ML-r2SCAN meta-GGA gives 87SiO₂–13La₂O₃ glass (mol%) (remark: a learned potential made the glass) a predicted band gap including tail states of 4.52 eV.
ML-r2SCAN meta-GGA gives Ba2Ra4Si2GeO12 (I-42d) an enthalpy of formation of -2.98 eV per atom.